Estimates, from a fitted model

Columns: ML-estimated Vickers hardness H_V [GPa]; ML-estimated volume per atom [Å^3]; ML-estimated linear thermal expansion coefficient [ppm/°C]; ML-estimated thermal conductivity λ [W/(m K)]; ML-estimated heat of formation [eV/atom]
CdIn2GeS6: 2.8 24 9.0 1.36 -0.69
DyCl (Fm$\bar{3}$m): 2.0 26 19.2 4.67 -1.79
ZrS$_{0.03}$Te$_{1.97}$: 1.2 30 14.6 2.64 -1.03
Pd0.72Pt2.28: 0.75 14.9 9.4 60 -0.01
Al$_2$MoP$_4$: 7.0 17.0 8.0 6.5 -0.56
ZrF$_{12}$: 1.1 15.2 30.5 1.81 -1.43
Ga$_3$Se$_4$: 3.8 25 10.2 1.98 -0.86
BaTb$_2$PtO$_5$: 7.3 14.2 9.9 2.06 -3.00
Hf$_3$Sn: 5.2 22 9.5 9.9 -0.39
SiMo$_7$: 10 15.0 6.4 25.0 -0.15
Sc$_2$InGe$_2$: 4.0 19.6 14.8 15.9 -0.73
Mn2Si (P63/mmc): 10 11.9 13.2 10.0 -0.31
NbV$_{10}$B$_3$Pt$_3$: 11 12.6 8.0 15.4 -0.51
ZrGe: 8 18.6 9.9 16.2 -0.92
Yb2ErNbS7: 3.8 21 10.8 0.98 -1.86
GdMn$_3$Co$_6$: 6.0 13.3 12.7 13.1 -0.14
MgNi$_3$Ti$_4$O$_{12}$: 10 10.2 9.5 3.44 -2.67
FeBi$_2$S$_4$: 1.4 23 13.0 1.09 -0.42
GaIr$_3$: 5.9 14.1 8.8 13.4 -0.22
GaSe2 (P6/mmm): 1.9 25 12.9 2.25 -0.61
Sr$_2$La$_2$O$_5$: 5.5 17.0 12.6 1.59 -3.41
Ti$_3$Cl: 4.3 17.0 12.3 3.45 -0.75
Ti0.87Mo0.13C: 32 10.3 8.0 28.3 -0.89
NaGdSi$_2$O$_6$: 7.2 12.4 10.2 2.90 -3.26